Formula & Symmetry & Theory & Result \\
\hline
Ti5AlBi2Sb & #44 & ML-r2SCAN & plasma frequency 1.52 eV \\
Se3Sn & #139 & ML-r²SCAN, from the Fermi surface & mean plasma frequency 5.82 eV \\
Y2PSe & #166 & ML-r2SCAN & plasma frequency 4.69 eV \\
tetragonal U3Si & - & ML-r2SCAN & plasma frequency 2.85 eV \\
TiNb2Zn2FeSi3 & #71 & ML-r2SCAN & plasma frequency 1.82 eV \\
YPt2B2 & #15 & ML-r2SCAN & plasma frequency 3.49 eV \\
BaTbAg10 & #47 & ML-r2SCAN & plasma frequency 4.80 eV \\
BaScPd2P2 & #164 & ML-r2SCAN & plasma frequency 3.73 eV \\
Ca3Cu2Ge4 & #12 & ML-r2SCAN & plasma frequency 3.49 eV \\
Mg6PdCo5 & #10 & ML-r2SCAN & plasma frequency 3.89 eV \\
ZrCrB4 & #191 & ML-r2SCAN & plasma frequency 3.70 eV \\
HoNiSn & #189 & ML-r2SCAN & plasma frequency 2.97 eV \\
Ta5W17GeBi & Pm & ML-r2SCAN & plasma frequency 3.64 eV \\
Sc2RhCo3 & #194 & ML-r2SCAN & plasma frequency 2.90 eV \\
YMnC2 & Amm2 & ML-r2SCAN & plasma frequency 2.59 eV \\
Y2Ag2Zr15 & #166 & ML-r2SCAN & plasma frequency 2.17 eV \\
IrAgPb2 & #225 & ML-r2SCAN & plasma frequency 5.05 eV \\
Y3Ru2Ge7 & #65 & ML-r2SCAN & plasma frequency 3.71 eV \\
Ta7BeCo3Si3 & #225 & ML-r2SCAN & plasma frequency 1.77 eV \\
PrRe4B4 & #86 & ML-r2SCAN & plasma energy in r2SCAN 2.23 eV \\
Y2Rh2Ag & #215 & ML-r2SCAN & plasma frequency 3.99 eV \\
Sc2ZrPt & Cmcm & ML-r2SCAN & plasma frequency 2.68 eV \\
YNiZnGa2 & #119 & ML-r2SCAN & plasma frequency 5.54 eV \\
URuGa5 & P4/mmm & ML-r2SCAN & plasma frequency 3.17 eV \\